Rough figures, taken from calculations and perturbed at random

At the approximate hybrid DFT (HSE06) level, N on C's site next to N on C's site in 4H-SiC (P63mc) shows a binding energy Eb for N_C (q = +1) + N_C (q = +1) + 2 e⁻ → (N_C–N_C) (q = 0) (positive = bound) of 0.14 eV.
At the approximate hybrid DFT (HSE06) level, a beryllium-on-boron substitution complexed with a hydrogen interstitial defect in h-BN shows a binding energy Eb for neutral defects (positive = bound) of 4.66 eV.
At the approximate hybrid DFT (HSE06) level, Cl on S's site next to Cl on S's site in 2H-MoS2 (P63/mmc) (remark: Cl_S–Cl_S(+2) has its parts in two layers) shows a binding energy Eb for Fermi energy at the valence band edge (positive = bound) of -0.09 eV.
At the approximate hybrid DFT (HSE06) level, the oxygen self-interstitial complexed with the oxygen self-interstitial in baddeleyite (ZrO2) shows a binding energy Eb for O_i (q = 0) + O_i (q = +2) → (O_i–O_i) (q = +2) (positive = bound) of 0.68 eV.